{"formula": "AuNb2Ta2C3", "sg": "P63/mmc", "xc": "ML-PBEsol+SOC", "electron-phonon resistivity at 300 K [μΩ cm]": 55}
{"formula": "crystalline MoAlN2 on amorphous ZrO2", "xc": "ML-DFT (r2SCAN)", "remark": "a learned potential made the glass", "work of adhesion W_ad for rigid separation [J m⁻²]": 2.81}
{"formula": "Sr0.5Ca0.5HfO3/KTaO3 on SrGeO3(001)", "xc": "an ML model of a dielectric-dependent hybrid+SOC", "remark": "this method failed a lab check", "valence band discontinuity ΔE_v (positive if higher in Sr0.5Ca0.5HfO3) [eV]": 0.10}
{"formula": "rhombohedral trifluoride-type AlF3(11−20)/W(110) interface", "xc": "ML-r2SCAN+rVV10", "remark": "this method failed a lab check", "separation work [J m⁻²]": 0.64}
{"formula": "fluorite-type NiSi2(110)/RuAl(110) interface", "xc": "ML-r2SCAN+rVV10", "remark": "this method failed a lab check", "separation work [J m⁻²]": 3.84}
{"formula": "Sn2Hf3S8", "sg": "C2/m", "case": "S_i", "xc": "ML-r2SCAN+rVV10 with HSE06 band edges", "remark": "further charges may be stable", "trap level E_t − E_v (+1/0) [eV]": 0.17}
{"formula": "TiCu/diamond(100) metal-semiconductor junction", "xc": "ML-r2SCAN with HSE06 band edges", "remark": "this method failed a lab check", "n-type Schottky barrier [eV]": 3.82}
{"formula": "ZrZnTa4N2", "sg": "P-6m2", "xc": "ML-DFT (r2SCAN)", "bare plasma frequency ω_pl [eV]": 3.32}
{"formula": "TaNa3Te4", "sg": "P-43m", "case": "temperature: 300", "xc": "ML-r2SCAN+rVV10", "mean κ_lat at 300 K with no phonon–isotope scattering (r2SCAN phonon BTE) [W/(m·K)]": 0.45}
{"formula": "Mn3Co6Ge2P", "sg": "Immm", "xc": "ML-DFT (r2SCAN)", "estimated VBM–CBM gap [eV]": 0.00}
{"formula": "Zn3(HAsO4)(SeO3)2·H2O (011) surface", "sg": "P-1", "case": "from the bulk band edges", "xc": "ML-DFT (r2SCAN)", "ionisation energy [eV]": 7.37}
{"formula": "rhombohedral Sb(0001)/orthorhombic Cu2ZnSiS4(010) interface", "xc": "ML-r2SCAN+rVV10 with HSE06 band edges", "remark": "this method failed a lab check", "n-type Schottky barrier [eV]": 1.38}